Surrogate-model predictions

zinc-blende AlAs, Ni in interstitial configuration [+1] by surrogate r2SCAN -> energy barrier for diffusion (excluding formation) 0.31 eV
HfZrO4, interstitial Mn atom in charge state 0, ordered ferroelectric by ML-estimated HSE06 -> migration barrier 2 eV
AlN [P63mc], P(i) with charge +5, wurtzite by ML-predicted r2SCAN -> kinetic barrier to long-range diffusion 3.13 eV
tetragonal ZrO2, interstitial C [-2] by ML-predicted r2SCAN -> migration barrier 1.64 eV
bixbyite In2O3, interstitial Mo atom [+2] by ML-r2SCAN -> kinetic barrier to long-range diffusion 1.65 eV
CdTe [F-43m], mobile interstitial Mn in the +3 charge state, zinc-blende by ML-predicted HSE06 -> energy barrier for diffusion (excluding formation) 0.75 eV
ZrSiO4, interstitially diffusing Sn [+2], zircon-type by ML-r2SCAN -> hopping barrier for long-range diffusion 0.52 eV
GeO2 [P3121], C migration by the vacancy mechanism, α-quartz, on O's site, paired with a vacancy of O, charge -2 by estimated r2SCAN -> migration enthalpy 3.4 eV
ZnSe [F-43m], Au atom at an interstitial site [+1], zinc-blende by ML-estimated r2SCAN -> migration energy 0.45 eV
SiC [P63mc], +3 state of As atom at an interstitial site, 4H by ML-estimated r2SCAN -> migration barrier 2.4 eV
HfO2, Y_Hf–V_Hf pair carrying total charge -5, polar orthorhombic by ML-r2SCAN -> hopping barrier for long-range diffusion 2.68 eV
Al2O3, Sb_Al–V_Al pair, q = -1, corundum by ML-estimated r2SCAN -> hopping barrier for long-range diffusion 2.58 eV